Learned estimates of DFT results for real and hypothetical materials (not simulated directly).

When LiAlS2 (Ima2) is calculated with ML-r²SCAN+rVV10 (remark: without LO-TO splitting), the top optical phonon is 489 cm-1.